Machine-learning estimates, not calculations

1. TmAu (100) on a SrWO₄ (001) substrate: ML-estimated r2SCAN+rVV10 (remark: this method failed a lab check: work of separation) work of separation 1.6 J/m²
2. HoTl (111) on a Ta₂O₅ (110) substrate: ML-estimated r2SCAN+rVV10 (remark: this method failed a lab check: work of separation) work of separation 2.23 J/m²
3. cubic CdS (100) on a CaCl₂ (010) substrate: ML-estimated r2SCAN+rVV10 work of separation 0.45 J/m²
4. MgBe₂N₂ (101̄1) on a CuBS₂ (110) substrate: ML-estimated r2SCAN+rVV10 work of separation 0.55 J/m²
5. Zr₅Ge₃ (101̄0) on a Co₂MnAl (110) substrate: ML-estimated r2SCAN+rVV10 work of separation 3.74 J/m²
6. FePt (001) on a FeCo (110) substrate: ML-estimated r2SCAN+rVV10 work of separation 5.16 J/m²
7. FePd (001) on a CrB₄ (101) substrate: ML-estimated r2SCAN+rVV10 work of separation 4.53 J/m²
8. TmMg (100) on a Ta₂Si (112) substrate: ML-estimated r2SCAN+rVV10 work of separation 3.25 J/m²
9. CuZn (110) in contact with ZnGa₂O₄ (001) (spinel type): ML-estimated r2SCAN+rVV10 (remark: this method failed a lab check: a work of adhesion's change between two substrates) work of separation 1.06 J/m²
10. V (110) on an YCu₅ (112̄1) substrate: ML-estimated r2SCAN+rVV10 work of separation 3.57 J/m²
11. TiAl (101) on a Cr (100) substrate: ML-estimated r2SCAN+rVV10 work of separation 3.08 J/m²
12. PtSn (101̄0) on a CuGaSe₂ (101) substrate: ML-estimated r2SCAN+rVV10 (remark: this method failed a lab check: work of separation) work of separation 0.87 J/m²
13. Ti₂GaN (0001) on a cubic ZnS (111)A substrate: ML-estimated r2SCAN+rVV10 (remark: this method failed a lab check: work of separation) work of separation 2.72 J/m²
14. Th (110) on a Nb₃Au (100) substrate: ML-estimated r2SCAN+rVV10 work of separation 3.39 J/m²
15. TiIr₃ (100) on a BaI₂ (100) substrate: ML-estimated r2SCAN+rVV10 (remark: this method failed a lab check: work of separation) work of separation 0.99 J/m²
16. Ti₃O (0001) on a HoHg (111) substrate: ML-estimated r2SCAN+rVV10 work of separation 3.15 J/m²
17. LuNiSb (110) on a GeS (100) substrate: ML-estimated r2SCAN+rVV10 work of separation 1.15 J/m²
18. Mo₃Al₂C (100) on a Ti₃InN (100) substrate: ML-estimated r2SCAN+rVV10 work of separation 4.7 J/m²
19. Im-3m Cr(111) on Pnnm Zr2Se(010): ML-estimated r2SCAN+rVV10 work of separation 2.96 J/m²
20. K (100) on a hexagonal NbN (101̄1) substrate: ML-estimated r2SCAN+rVV10 work of separation 0.78 J/m²
21. Ru (101̄0) on a TaN (112̄0) (P6̄m2) substrate: ML-estimated r2SCAN+rVV10 work of separation 4.38 J/m²
22. ZrTe₃ (101̄) on a hexagonal NbN (101̄1) substrate: ML-estimated r2SCAN+rVV10 work of separation 2.41 J/m²
23. Cu (111) in contact with TiSi₂ (001) (C54 structure): ML-estimated r2SCAN+rVV10 (remark: this method has passed no lab check, and failed one on pairs that react) work of separation 3.1 J/m²
24. Fd-3m ZnGa2O4(110) on F-43m BAs(110): ML-estimated r2SCAN+rVV10 work of separation 1.97 J/m²